Estimated by a model fitted to DFT

| compound | method | remark | work of separation [J/m²] |
|---|---|---|---|
| P63/mmc NiAs(10-10) on Pm-3m YPt3(110) | surrogate r²SCAN+rVV10 | - | 2.9 |
| hexagonal ScTe(10-13) covered by cubic RuAl(111) | surrogate r²SCAN+rVV10 | - | 3.8 |
| hexagonal MoC(10-10) covered by orthorhombic FeB(210) | surrogate r²SCAN+rVV10 | - | 4.4 |
| Heusler Co2MnSn(100) covered by tetragonal Ba2Nb5O9(001) | surrogate r²SCAN+rVV10 | - | 3 |
| orthorhombic LaYO3(110) covered by hexagonal K3Sb(10-10) | surrogate r²SCAN+rVV10 | - | 0.7 |
| Fm-3m CaO(100) on C2/m MgMoO4(010) | surrogate r²SCAN+rVV10 | - | 0.5 |
| hexagonal Ti(10-11) covered by L12 HfIr3(111) | surrogate r²SCAN+rVV10 | - | 5.5 |
| P4/mmm CuAu(110) on Pnma Sb2Se3(101) | surrogate r²SCAN+rVV10 | this method failed a lab check: work of separation | 1 |
| P213 PtAl(100) on P63mc CdS(11-20) | surrogate r²SCAN+rVV10 | this method failed a lab check: work of separation | 1.4 |
| cubic TaC(100) covered by orthorhombic Ti9Se2(100) | surrogate r²SCAN+rVV10 | - | 3.7 |
| hexagonal Ni3N(11-21) covered by tetragonal Ni2B(211) | surrogate r²SCAN+rVV10 | - | 3.9 |
| orthorhombic SrZrO3(101) covered by fcc Pt(110) | surrogate r²SCAN+rVV10 | this method failed a lab check: work of separation | 2.2 |
| orthorhombic KAuO2(010) covered by hexagonal NbN(10-10) | surrogate r²SCAN+rVV10 | this method failed a lab check: work of separation | 0.4 |
| cubic RbCl(100) covered by orthorhombic V3B4(001) | surrogate r²SCAN+rVV10 | this method failed a lab check: work of separation | 0.5 |
| cubic LaMg(100) covered by tetragonal Cr5B3(001) | surrogate r²SCAN+rVV10 | - | 3.5 |
| monoclinic ScNbO4(110) covered by B2 VTc(110) | surrogate r²SCAN+rVV10 | this method failed a lab check: work of separation | 1.9 |
| orthorhombic SrCO3(001) covered by marcasite-type CuSe2(001) | surrogate r²SCAN+rVV10 | this method failed a lab check: work of separation | 0.4 |
| α-Ge3N4(10-10) covered by cubic InP(110) | surrogate r²SCAN+rVV10 | - | 1.6 |
| Be(0001)/Ti5Si3(10−10) interface | surrogate r²SCAN+rVV10 | this method has passed no lab check, and failed one on pairs that react | 3.1 |
| cubic BP(110) covered by C15 YNi2(100) | surrogate r²SCAN+rVV10 | this method failed a lab check: work of separation | 2.8 |
| monoclinic Al2O3(100) covered by tetragonal CdGeAs2(100) | surrogate r²SCAN+rVV10 | - | 0.3 |
| P-3m1 Ti2O(01-11) on R-3c Ti2O3(11-20) | surrogate r²SCAN+rVV10 | - | 2.5 |
| CsCl-type HoHg(110) covered by hexagonal Ru(10-10) | surrogate r²SCAN+rVV10 | - | 3.6 |
| cubic BaSnO3(100) covered by cubic PtSn2(111) | surrogate r²SCAN+rVV10 | this method failed a lab check: work of separation | 1.1 |